# Neural-network predictions for possibly hypothetical materials

Co2BiTe (R-3m)
functional: ML-r2SCAN meta-GGA
phonon-limited resistivity at 300 K: 30.5 μΩ cm

PdGa2 (Pa-3)
functional: ML-PBEsol + SOC
phonon-limited resistivity at 300 K: 19.9 μΩ cm

Nb3AgBi3As2 (C2/m)
functional: ML-DFT (PBEsol)
phonon-limited resistivity at 300 K: 85 μΩ cm

Ca2Ho3Pt4Se8 (C2/m)
functional: ML-r2SCAN meta-GGA
phonon-limited resistivity at 300 K: 137 μΩ cm

Hf5MoSb3 (P-3m1)
functional: ML-PBEsol + SOC
phonon-limited resistivity at 300 K: 83 μΩ cm

Lu4S3 (Cmmm)
functional: ML-r2SCAN meta-GGA
phonon-limited resistivity at 300 K: 47 μΩ cm

HfNpCrAs3 (P4/mmm)
functional: ML-PBEsol + SOC
phonon-limited resistivity at 300 K: 54 μΩ cm

LaV2C3 (C2/m)
functional: ML-r2SCAN meta-GGA
phonon-limited resistivity at 300 K: 108 μΩ cm